{"compound": "Ta₂VN₅", "space_group": "P2₁/c", "system": "(010) facet, from the bulk band edges", "method": "ML-DFT-r2SCAN", "ionization potential [eV]": 6.18}
{"compound": "BaSrLa₂O₆", "space_group": "P2₁", "system": "(001) facet, from the bulk band edges", "method": "ML-DFT-HSE06", "ionization potential [eV]": 4.29}
{"compound": "Na₃Sr₃Ca₂H₂₄Ru₄", "space_group": "P4̄m2", "system": "(001) facet, from the bulk band edges", "method": "ML-DFT-HSE06", "ionization potential [eV]": 4.29}
{"compound": "K₃NaMg₂Si₂O₈", "space_group": "P4̄", "system": "(001) facet, from the bulk band edges", "method": "ML-r2SCAN+rVV10", "ionization potential [eV]": 4.03}
{"compound": "AlAs", "space_group": "P63mc", "system": "(10-10) surface, from the bulk band edges", "method": "ML-DFT-r2SCAN", "ionization potential [eV]": 5.54}
{"compound": "BeTe", "space_group": "P3221", "system": "(10-10) surface, from the bulk band edges", "method": "ML-DFT-HSE06", "ionization potential [eV]": 5.54}
{"compound": "Al₄Ca₅Si₄O₂₂", "space_group": "C2/m", "system": "(131) facet, from the bulk band edges", "method": "ML-r2SCAN+U", "ionization potential [eV]": 6.36}
{"compound": "MnTi₂O₆", "space_group": "C2/m", "system": "(010) facet, from the bulk band edges", "method": "ML-r2SCAN+U", "ionization potential [eV]": 7.33}
{"compound": "BaLuYTiO₆", "space_group": "Pc", "system": "(010) facet, from the bulk band edges", "method": "ML-DFT-HSE06", "ionization potential [eV]": 6.67}
{"compound": "Ba2Nd2Sr2Ti2O11", "space_group": "P-1", "system": "(001) surface, from the bulk band edges", "method": "ML-DFT-r2SCAN", "remark": "4f levels left out", "ionization potential [eV]": 3.99}
{"compound": "Zn₂Be₃O₅", "space_group": "Cmc2₁", "system": "(112) facet, from the bulk band edges", "method": "ML-DFT-HSE06", "ionization potential [eV]": 7.39}
{"compound": "AlNb3O9", "space_group": "Pmc21", "system": "(210) surface, from the bulk band edges", "method": "ML-DFT-r2SCAN", "ionization potential [eV]": 7.96}
{"compound": "Y2S3", "space_group": "Fddd", "system": "(010) surface, from the bulk band edges", "method": "ML-r2SCAN+rVV10", "ionization potential [eV]": 5.73}
{"compound": "Ca₂AlVO₅", "space_group": "Cm", "system": "(001) facet, from the bulk band edges", "method": "ML-DFT-HSE06", "ionization potential [eV]": 4.27}
{"compound": "Sr₂LaSbO₆", "space_group": "P2₁/c", "system": "(001) facet, from the bulk band edges", "method": "ML-DFT-HSE06", "ionization potential [eV]": 5.42}
{"compound": "As₂S₃", "space_group": "C2/m", "system": "(001) facet, from the bulk band edges", "method": "ML-r2SCAN+rVV10", "ionization potential [eV]": 5.36}